Estimates, from a fitted model

ML-estimated lattice parameter a [Å]:
trigonal Al1.99Ga1.01Ni2 (P-3m1), 4.030
pyrochlore Lu2Pt2O7, 9.87
hexagonal Sr2K3B6O12F (P6_3/m), 9.67
tetragonal Sc2ZnNi2 (P4/mbm), 6.91
cubic NaCl0.7F0.3 (Fm-3m), 5.278
cubic Ho2Sn2S7 (Fd-3m), 11.27
hexagonal CoSi6Sb2 (P-62m), 6.54
trigonal CuW3Cl9 (P-31m), 9.07
NdAlAs2O8 (I-4m2), 6.66
tetragonal Be2GeP4Si (I-4), 5.219
cubic K2NdTiP3O12 (P2_13), 9.30
trigonal Cs2Li18Ge17 (P31m), 10.77
cubic K3TbI6 (Fm-3m), 11.35
C2GeH3O3V (R-3), 9.44
cubic NdCu4Te (F-43m), 5.944
cubic Mn3Ir0.92Co0.08Si (P2_13), 6.89